# Properties predicted by machine learning for materials that may not exist

Within ML-DFT (r2SCAN), Na2SrTiP2WO12 (C2/c) is found to have an estimated band-gap energy of 3.08 eV. Within ML-DFT (r2SCAN), CuPtGe2 (P21/m) is found to have an estimated band-gap energy of 0.00 eV. Within ML-DFT (r2SCAN), calcium carbonate (P21) is found to have an estimated band-gap energy of 5.67 eV. Y3Ni3In8 (Immm) was studied in ML-DFT (r2SCAN), where its estimated band-gap energy equals 0.00 eV. Sr5In2Se6 (R-3m) was studied in ML-DFT (r2SCAN), where its estimated band-gap energy equals 1.16 eV. ZnSb3S9 (P212121) was studied in ML-DFT (r2SCAN), where its estimated band-gap energy equals 0.69 eV. Within ML-revTPSS, Nb4MnPt5 (P4/mmm) is found to have an estimated band-gap energy of 0.00 eV. Within ML-DFT (r2SCAN), Pd2In3Sn (Imm2) is found to have an estimated band-gap energy of 0.00 eV. Y6Mg23Si (Fm-3m) was studied in ML-DFT (r2SCAN), where its estimated band-gap energy equals 0.00 eV. Within ML-DFT (r2SCAN), Au7La35Te12 (C2/m) is found to have an estimated band-gap energy of 0.00 eV. MoPd5Zn (P4/mmm) was studied in ML-DFT (r2SCAN), where its estimated band-gap energy equals 0.00 eV. P4H14Pb7S7O2 (P21/c) was studied in ML-r2SCAN+rVV10, where its estimated band-gap energy equals 1.90 eV.